Values estimated by a neural network for possibly hypothetical materials.

| crystal | theory | interface energy [J/m²] |
|---|---|---|
| Rh2Si/InAlP2 (001) Schottky junction | ML-r²SCAN | 0.8 |
| HfAl3/InGaAs2 (110) Schottky junction | ML-r²SCAN | 1.0 |
| Pt5Ga3/InAlAs2 (110) Schottky junction | ML-r²SCAN | 0.4 |
| Hf5Si3 on β-Ga2O3(100) | ML-r²SCAN | -2.2 |
| HfSi/AlSb (001) Schottky junction | ML-r²SCAN | 1.3 |
| Y2C/Ga2AsP (001) Schottky junction | ML-r²SCAN | -1.8 |
| TiTe/GaN (0001) Schottky junction | ML-r²SCAN | -1.0 |
| YAs on ZnS(001) | ML-r²SCAN | -0.4 |
| V5Si3/BP (110) Schottky junction | ML-r²SCAN | 2.1 |
| Hf4CuSi4/4H-SiC (0001) Schottky junction | ML-r²SCAN | 1.7 |
| Sb/AlAs (001) Schottky junction | ML-r²SCAN | 0.7 |
| Mo3Ga on GaP(110) | ML-r²SCAN | 1.4 |
| YGe/InAs (110) Schottky junction | ML-r²SCAN | -0.4 |
| Er/InGaAs2 (110) Schottky junction | ML-r²SCAN | -3.5 |
| ScIn3/H-terminated diamond (110) Schottky junction | ML-r²SCAN | -0.2 |
| TiFe2Ga/AlN (0001) Schottky junction | ML-r²SCAN | 2.1 |